Ca4(PO4)3 [No. 161] by ML-r2SCAN => energy of formation -2.99 eV/atom
YPdAl [P-3m1] by ML-r2SCAN => plasma frequency 4.02 eV
amorphous Mo0.43Ni0.25Ga0.23B0.09 by ML-r2SCAN (remark: a learned potential made the glass) => formation energy 0.00 eV/atom
amorphous Se0.6Si0.23Te0.13Ga0.04 by ML-HSE06 (remark: a learned potential made the glass) => predicted gap without tail states 2.34 eV
Na2BeBr4 [I213] by ML-r2SCAN+rVV10 => energy of formation -1.51 eV/atom
amorphous Si0.53N0.41O0.06 (ρ = 2.909 g/cm³) by ML-r2SCAN (remark: a learned potential made the glass) => static dielectric constant 11.1
Sr2TeO5 (010) surface [No. 14], from the bulk band edges by ML-r2SCAN+rVV10 => ionization energy 5.87 eV
TlInS2 [No. 122], In on the S site by ML-HSE06 (remark: further charges may be stable) => transition level above valence band (+1/0) 1.59 eV
amorphous Si67Sc33 oxynitride with 14% N by an ML model of a learned potential => density 2.79 g/cm³
Ga2S3 [I41md] by ML-r2SCAN and r2SCAN+rVV10 => static permittivity 7.3
P213 CoSi(100) on P-3m1 Ge2As2Te5(0001) by ML-r2SCAN+rVV10 with HSE06 band edges (remark: this method failed a lab check) => electron barrier 0.09 eV
CsCl-type TmZn by ML-r2SCAN => shear modulus 42.9 GPa
Fm-3m Co(100) on C2/c YNbO4(010) by ML-r2SCAN+rVV10 (remark: this method failed a lab check) => work of separation 1.07 J/m²
SmGa4Bi3O12 [No. 194] by ML-r2SCAN => mean lattice thermal conductivity with one isotope of each element at 300 K by the Boltzmann equation in r2SCAN 2.77 W/(m K)
RhZnIn [No. 63] by ML-r2SCAN => phonon-limited resistivity at 300 K 15.1 μΩ cm
Ag2AlGaS4 [No. 82] by ML-r2SCAN => mean lattice thermal conductivity with one isotope of each element at 300 K by the Boltzmann equation in r2SCAN 0.95 W/(m K)